ML-r²SCAN+rVV10 gives a (100)-oriented Ba$_{2}$HfS$_{4}$ surface (space group I4/mmm, No. 139) a surface formation energy of 0.65 J/m².

ML-r²SCAN predicts that a (20$\bar{1}$)-oriented Sc$_{2}$NiSn$_{2}$ surface (space group C2/m, No. 12) has a surface formation energy of 0.84 J/m².

ML-r²SCAN predicts that a (0001)-oriented LiTa$_{3}$C$_{4}$ surface (space group P$\bar{3}$m1, No. 164) has a surface formation energy of 0.81 J/m².

ML-r²SCAN gives a (102)-oriented La$_{2}$NTe surface (space group P4/nmm, No. 129) a surface formation energy of 0.55 J/m².

ML-r²SCAN predicts that the (20-1) surface of Fe2NbTe6 (space group C2/m) has a surface formation energy of 0.08 J/m².

ML-r²SCAN gives a (100)-oriented Mn$_{7}$Ir surface (space group Fm$\bar{3}$m, No. 225) a surface formation energy of 1.93 J/m².

ML-r²SCAN gives a (100)-oriented NaScSi$_{2}$O$_{6}$ pyroxene surface a surface formation energy of 1.17 J/m².

ML-r²SCAN gives a (011)-oriented BaTi$_{3}$Nb$_{4}$O$_{17}$ surface (space group Cmcm, No. 63) a surface formation energy of 0.85 J/m².

ML-r²SCAN predicts that the (001) surface of Sc3Ag3Au2 (space group P4/mmm) has a surface formation energy of 1.31 J/m².

ML-r²SCAN gives a (101)-oriented Pd$_{2}$OBr$_{2}$ surface (space group I4$_{1}$/amd, No. 141) a surface formation energy of 0.47 J/m².

ML-r²SCAN predicts that a (001)-oriented YSb$_{3}$O$_{9}$ surface (space group P2$_{1}$/m, No. 11) has a surface formation energy of 1.36 J/m².

ML-r²SCAN+rVV10 gives the (11-2) surface of HgSbP (space group C2) a surface formation energy of 0.48 J/m².